Machine-learning estimates, not calculations

[estimated HSE06] 3C-SiC, Ag occupying one Si site directly beside K at an interstitial site (remark: shallow levels aren't counted): -1/-2 level, VBM-referenced = 1.5 eV
[surrogate HSE06] monoclinic Ga2O3, O interstitial beside a Li interstitial: charge-neutral pair binding energy = 1.56 eV